Machine-learning estimates, not calculations

With estimated HSE06, we obtain for the Ag_Si-I_Si complex in 3C-SiC a fixed-charge binding energy (q = +2) of 1.54 eV.
With surrogate HSE06, we obtain for chlorine on the carbon site paired with interstitial cobalt in diamond a binding energy (positive if they attract) (Fermi level at the conduction band's bottom) of 3.84 eV.
Calculations on Zn on Hf's site next to interstitial K in HfZrO4 in Pc (an ordered alloy) with ML-HSE06 yield an association energy for Zn_Hf(0) + K_i(+1) → Zn_Hf–K_i(+1) of 0.82 eV.
With ML-estimated HSE06, we obtain for a nearest-neighbor pair of a C_i interstitial and substitutional Ge on the Si sublattice in alpha-quartz SiO2 in P3221 a neutral complex dissociation energy of 0.55 eV.
With ML-predicted HSE06, we obtain for the Ba_W-Ge_W pair in bulk 2H-WS2 a binding energy of the -1 complex of 0.99 eV.
With ML-estimated HSE06, we obtain for C on Si's site next to S on Ge's site in zinc-blende SiGe (an ordered alloy) a binding energy of the neutral pair of 0.83 eV.
Calculations on As on Ca's site next to Si on Ca's site in CaF2 in Fm-3m with ML-predicted HSE06 yield a binding energy evaluated at the conduction band's bottom of 0.95 eV.
With surrogate HSE06, we obtain for the C_i-Cr_i complex in bulk hexagonal BN a reaction energy gain for C_i(0) + Cr_i(+1) → C_i–Cr_i(+1) of 2.74 eV.
Calculations on the nearest-neighbour pair of F at a site normally held by O and Ag occupying one Zr site in monoclinic ZrO2 with ML-predicted HSE06 yield a binding energy (positive if they attract) (Ag_Zr(0) + F_O(+1) → Ag_Zr–F_O(+1)) of 0.51 eV.
With ML-predicted HSE06, we obtain for Nb on Al's site next to interstitial H in wurtzite AlN a binding energy of the complex formed via Nb_Al(+1) + H_i(-1) → Nb_Al–H_i(0) of 1.55 eV.
Calculations on the N_Si-Fe_i pair in diamond cubic Si in Fd-3m with ML-predicted HSE06 yield a fixed-charge binding energy for N_Si(-1) + Fe_i(0) → N_Si–Fe_i(-1) of 1.14 eV.
Calculations on Ni on Ge's site next to interstitial F in diamond-cubic Ge in Fd-3m with ML-HSE06 yield a E_B (neutral) of 0.65 eV.
Calculations on the Si_La substitutional defect paired with the Cr_i defect at nearest-neighbour distance in hexagonal La2O3 with ML-estimated HSE06 yield an equilibrium binding energy at the conduction band's bottom of 0.76 eV.
With estimated HSE06, we obtain for the nearest-neighbour configuration of an empty Ti lattice site and Na on the Ti sublattice in anatase TiO2 in I41/amd a binding energy (positive if they attract) (Na_Ti(-1) + v_Ti(0) → Na_Ti–v_Ti(-1)) of 1.15 eV.
With estimated HSE06, we obtain for a nearest-neighbor pair of O in place of one Hf atom and Al in place of one Hf atom in monoclinic HfO2 a complex binding energy, Al_Hf(-1) + O_Hf(-3) → Al_Hf–O_Hf(-4) of 0.14 eV.
Calculations on Ta on Si's site next to a vacancy of Si in β-Si3N4 in P63/m with surrogate HSE06 yield a binding energy for all-neutral constituents of 4.58 eV.
With ML-predicted HSE06, we obtain for calcium on the indium site paired with a copper interstitial in ZB InP a binding energy (positive if they attract) (Ca_In(-1) + Cu_i(+1) → Ca_In–Cu_i(0)) of 0.49 eV.
Calculations on the first-neighbour pair formed by one Re atom in place of a host Al atom and one Ti atom in place of a host Al atom in α-Al2O3 in R-3c with estimated HSE06 yield a binding energy (positive if they attract) (Fermi level at the conduction band's bottom) of 0.08 eV.
Calculations on C at a site normally held by S paired with Re substituting for Zn at nearest-neighbour distance in zinc-blende ZnS in F-43m with ML-estimated HSE06 yield a binding energy for C_S(-1) + Re_Zn(+1) → C_S–Re_Zn(0) of 1.8 eV.
With surrogate HSE06, we obtain for magnesium on the yttrium site paired with a nitrogen atom at an interstitial site in C-type Y2O3 a reaction energy gain for Mg_Y(-1) + N_i(-3) → Mg_Y–N_i(-4) of -0.66 eV.
Calculations on an empty Ge lattice site and Cd on the Ge sublattice side by side in tetragonal GeO2 with estimated HSE06 yield a reaction energy gain for Cd_Ge(-1) + v_Ge(0) → Cd_Ge–v_Ge(-1) of 1.43 eV.
Calculations on Cd on Zn's site next to interstitial Zn in wurtzite ZnO with ML-HSE06 yield a binding energy of the +2 complex of 0.31 eV.
With ML-estimated HSE06, we obtain for a complex of substitutional tin on the gallium sublattice and a potassium atom at an interstitial site in beta-Ga2O3 in C2/m a pair binding energy for a Fermi level at the conduction band's bottom of -0.38 eV.
With ML-estimated HSE06, we obtain for a complex of a B_Ga substitution and Zr on the Ga site in wurtzite GaN in P63mc a pair binding energy for a Fermi level at the valence band's top of 0.12 eV.